Machine-learning estimates, not calculations

According to surrogate r2SCAN+rVV10, the Ru(10-10) [P63/mmc]/SrMoO4(101) [I41/a] interface (remark: this method failed a lab check: work of separation) has a work of separation (WoS) of 0.89 J m⁻².
According to surrogate r2SCAN+rVV10, P-6m2 LiPd(0001) on Pm-3n W(110) has a work of separation (WoS) of 4.11 J m⁻².
At the surrogate r2SCAN+rVV10 level, Pmn21 WTe2(001) on Pnma NiSi(011) shows a work of separation (WoS) of 0.65 J m⁻².
At the surrogate r2SCAN+rVV10 level, Pnma Pt2Ge3(100) on C2/c ZnSiO3(110) (remark: this method failed a lab check: work of separation) shows a work of separation (WoS) of 1.22 J m⁻².
According to surrogate r2SCAN+rVV10, the TiN(100) [Fm-3m]/NbGe2(10-10) [P6222] interface has a work of separation (WoS) of 1.8 J m⁻².
At the surrogate r2SCAN+rVV10 level, the ThNi2(0001) [P6/mmm]/BeSe(110) [F-43m] interface (remark: this method failed a lab check: work of separation) shows a work of separation (WoS) of 1.86 J m⁻².
At the surrogate r2SCAN+rVV10 level, the TaN(11-20) [P-62m]/Ba2ZnN2(001) [I4/mmm] interface (remark: this method failed a lab check: work of separation) shows a work of separation (WoS) of 1.51 J m⁻².
At the surrogate r2SCAN+rVV10 level, the HfTe3(001) [P21/m]/SrTiN2(001) [P4/nmm] interface (remark: this method failed a lab check: work of separation) shows a work of separation (WoS) of 0.77 J m⁻².
At the surrogate r2SCAN+rVV10 level, the KAgO(110) [I4/mmm]/Rh2O3(100) [Pbcn] interface shows a work of separation (WoS) of 1.15 J m⁻².
At the surrogate r2SCAN+rVV10 level, the ZrSi2(010) [Cmcm]/TiRe(100) [Pm-3m] interface shows a work of separation (WoS) of 6.07 J m⁻².
According to surrogate r2SCAN+rVV10, the CaAg(010) [Cmcm]/TaN(100) [Fm-3m] interface has a work of separation (WoS) of 1.24 J m⁻².
At the surrogate r2SCAN+rVV10 level, the HfO2(111) [Fm-3m]/SiC2N4(111) [Pn-3m] interface shows a work of separation (WoS) of 1.29 J m⁻².
At the surrogate r2SCAN+rVV10 level, the NiTe2(0001) [P-3m1]/Zr5Ge3(10-10) [P63/mcm] interface shows a work of separation (WoS) of 2.42 J m⁻².
According to surrogate r2SCAN+rVV10, the KHgF3(110) [Pm-3m]/Ca2PI(10-14) [R-3m] interface has a work of separation (WoS) of 1.51 J m⁻².
According to surrogate r2SCAN+rVV10, the Pt2Si(101) [I4/mmm]/NdNbO4(010) [C2/c] interface (remark: this method failed a lab check: work of separation) has a work of separation (WoS) of 0.75 J m⁻².
At the surrogate r2SCAN+rVV10 level, the Li3Sb(110) [Fm-3m]/MnF2(100) [P42/mnm] interface shows a work of separation (WoS) of 1.3 J m⁻².
At the surrogate r2SCAN+rVV10 level, the HoTl(100) [Pm-3m]/LaCuO3(01-12) [R-3c] interface shows a work of separation (WoS) of 6.57 J m⁻².
According to surrogate r2SCAN+rVV10, the MgB2(10-11) [P6/mmm]/Mg3NF3(100) [Pm-3m] interface (remark: this method failed a lab check: work of separation) has a work of separation (WoS) of 1.01 J m⁻².
At the surrogate r2SCAN+rVV10 level, I4/mcm AgAuF4(100) on Fm-3m AgCl(100) shows a work of separation (WoS) of 0.58 J m⁻².
At the surrogate r2SCAN+rVV10 level, the Fe3C(110) [Pnma]/VRh3(111) [Pm-3m] interface shows a work of separation (WoS) of 4.6 J m⁻².
According to surrogate r2SCAN+rVV10, the Sc3InN(100) [Pm-3m]/NbIr(101) [P4/mmm] interface has a work of separation (WoS) of 3.31 J m⁻².
According to surrogate r2SCAN+rVV10, the LuRh2(111) [Fd-3m]/SnS(100) [Pnma] interface (remark: this method failed a lab check: work of separation) has a work of separation (WoS) of 1.85 J m⁻².
According to surrogate r2SCAN+rVV10, the SnSe(100) [Pnma]/AgInTe2(110) [I-42d] interface has a work of separation (WoS) of 0.27 J m⁻².
According to surrogate r2SCAN+rVV10, the Pt(100) [Fm-3m]/Co2AlSi2(01-11) [P-3m1] interface has a work of separation (WoS) of 5.06 J m⁻².
At the surrogate r2SCAN+rVV10 level, Cmcm BaPd(111) on I4/mmm Sr2TiO4(001) (remark: this method failed a lab check: work of separation) shows a work of separation (WoS) of 0.76 J m⁻².
According to surrogate r2SCAN+rVV10, the Sn(101) [I41/amd]/V6Si5(011) [Ibam] interface has a work of separation (WoS) of 2.06 J m⁻².
According to surrogate r2SCAN+rVV10, the TaP(001) [I41md]/K2S3(010) [Cmc21] interface (remark: this method failed a lab check: work of separation) has a work of separation (WoS) of 3.43 J m⁻².
At the surrogate r2SCAN+rVV10 level, the Be(10-11) [P63/mmc]/Nd2O2Te(103) [I4/mmm] interface (remark: this method failed a lab check: work of separation) shows a work of separation (WoS) of 1.28 J m⁻².
At the surrogate r2SCAN+rVV10 level, the TiSb2(101) [I4/mcm]/KNdTe2(10-11) [R-3m] interface (remark: this method failed a lab check: work of separation) shows a work of separation (WoS) of 0.54 J m⁻².
According to surrogate r2SCAN+rVV10, Os(0001) deposited on LiYF4(101) (scheelite type) (remark: this method failed a lab check: a work of adhesion's change between two substrates) has an interfacial cleavage energy of 0.64 J m⁻².
At the surrogate r2SCAN+rVV10 level, the VN(100) [Fm-3m]/InAs(100) [F-43m] interface (remark: this method failed a lab check: work of separation) shows a work of separation (WoS) of 0.76 J m⁻².
According to surrogate r2SCAN+rVV10, I4/mmm MoSi2(001) on P63/mmc Ta4AlC3(0001) has a work of separation (WoS) of 4.5 J m⁻².